Estimated by a model fitted to DFT

estimated r²SCAN+rVV10 gives BiTi8O7(010) deposited on Ir2P(100) a work of separation of 3.8 J/m2.